Estimates, from a fitted model

Columns: ML-estimated longitudinal wave velocity [mm/μs]; ML-estimated total thermal conductivity [W/(m K)]
Rb-Ti-Mo-Au compound RbTi2Mo4Au5 is 3.89 13.9